Output of a DFT surrogate for materials that may not exist

Formula	Symmetry	System	Theory	Remark	Result
monoclinic O3 Sn1 Ti1	P21/m, monoclinic	substitutional fluorine on the oxygen site (F_O), in the growth environment that most promotes this defect	ML-r2SCAN+rVV10 with HSE06 band edges	further charges may be stable	defect formation energy E^f for a mid-gap Fermi level 0.37 eV
GaYO3	R-3c	Y vacancy, in the growth that favours it most	ML-r2SCAN with HSE06 band edges	further charges may be stable	defect formation energy E^f for a mid-gap Fermi level 0.70 eV
monoclinic Cr2 Np1 Rb2 S6	C2/m, monoclinic	missing sulfur atom (v_S), in the growth environment that most promotes this defect	ML-r2SCAN with HSE06 band edges	further charges may be stable	defect formation energy E^f for a mid-gap Fermi level 1.30 eV
monoclinic Ba2 Bi2 O5	P21/c, monoclinic	substitutional chlorine on the oxygen site (Cl_O), in the growth environment that most promotes this defect	ML-r2SCAN with HSE06 band edges	further charges may be stable	defect formation energy E^f for a mid-gap Fermi level 1.32 eV
SnGe2Si	I-42d	interstitial O	an ML model of the study of a defect (r2SCAN, against HSE06's band edges)	further charges may be stable	mid-gap defect formation energy in the most favourable chemical-potential limit 2.20 eV
HgBeSe2	Pna21	Tm on Hg's site, in the growth that favours it most	ML-r2SCAN with HSE06 band edges	further charges may be stable	defect formation energy E^f for a mid-gap Fermi level 1.08 eV
Hg3CdS4	Pmn21	Ir on Cd's site, in the growth that favours it most	ML-r2SCAN+rVV10 with HSE06 band edges	further charges may be stable	defect formation energy E^f for a mid-gap Fermi level 1.19 eV
orthorhombic Bi1 S1 Se1	Pca21, orthorhombic	substitutional carbon on the selenium site (C_Se), in the growth environment that most promotes this defect	ML-r2SCAN with HSE06 band edges	further charges may be stable	defect formation energy E^f for a mid-gap Fermi level 3.83 eV